Machine-learning estimates, not calculations

Calculations on a lithium–magnesium defect pair (Li_i–Mg_Ge) in diamond-cubic Ge (space group Fd-3m) with ML-DFT-HSE06 yield a complex binding energy (energy released on pairing) for neutral defects of 1.46 eV.
With estimated DFT-HSE06, we obtain for a vacancy of O next to interstitial vanadium (V, which isn't a vacancy) in InGaZnO4 (space group P2/m) (an ordered alloy) a complex binding energy (energy released on pairing) for (V_O-vanadium_i) (q = +2) formed from V_O (q = 0) + vanadium_i (q = +2) of 0.82 eV.
With estimated DFT-HSE06, we obtain for As on Si's site next to interstitial Cr in diamond cubic Si (space group Fd-3m) a complex binding energy (energy released on pairing) for (As_Si-Cr_i) (q = +1) formed from As_Si (q = +1) + Cr_i (q = 0) of 0.11 eV.
With ML-predicted DFT-HSE06, we obtain for Mg on Al's site next to Si on O's site in rhombohedral LaAlO3 (space group R-3c) a complex binding energy (energy released on pairing) for (Mg_Al-Si_O) (q = -3) formed from Mg_Al (q = -1) + Si_O (q = -2) of -0.39 eV.
With ML-DFT-HSE06, we obtain for B on Mo's site next to Ta on Mo's site in 2H-MoS2 (space group P63/mmc) a complex binding energy (energy released on pairing) for (B_Mo-Ta_Mo) (q = -1) formed from B_Mo (q = 0) + Ta_Mo (q = -1) of 0.21 eV.
With ML-DFT-HSE06, we obtain for a zirconium–boron defect pair (ZrGa–BGa) in beta-Ga2O3 (space group C2/m) a complex binding energy (energy released on pairing) for (B_Ga-Zr_Ga) (q = +1) formed from B_Ga (q = 0) + Zr_Ga (q = +1) of 0.19 eV.
Calculations on C on P's site next to Zn on Ga's site in zinc-blende GaP (space group F-43m) with ML-DFT-HSE06 yield a complex binding energy (energy released on pairing) for neutral defects of -0.17 eV.
With estimated DFT-HSE06, we obtain for a nitrogen–selenium defect pair (N_i–Se_O) in bixbyite In2O3 a complex binding energy (energy released on pairing) for Fermi energy at the conduction band edge of 0.06 eV.
With ML-predicted DFT-HSE06, we obtain for P on O's site next to interstitial N in alpha-quartz GeO2 (space group P3121) a complex binding energy (energy released on pairing) for (P_O-N_i) (q = +1) formed from P_O (q = +1) + N_i (q = 0) of 3.14 eV.
Calculations on a sodium–germanium defect pair (NaSi–GeHf) in HfSiO4 (space group I41/amd) with estimated DFT-HSE06 yield a complex binding energy (energy released on pairing) for (Ge_Hf-Na_Si) (q = 0) formed from Ge_Hf (q = 0) + Na_Si (q = 0) of 1.42 eV.
With estimated DFT-HSE06, we obtain for a nitrogen–arsenic defect pair (N_i–As_N) in wurtzite AlN (space group P63mc) a complex binding energy (energy released on pairing) for (As_N-N_i) (q = +3) formed from As_N (q = +2) + N_i (q = +1) of 1.48 eV.
With estimated DFT-HSE06, we obtain for a potassium–carbon defect pair (K_i–C_P) in zinc-blende InP (space group F-43m) a complex binding energy (energy released on pairing) for (C_P-K_i) (q = 0) formed from C_P (q = -1) + K_i (q = +1) of 0.41 eV.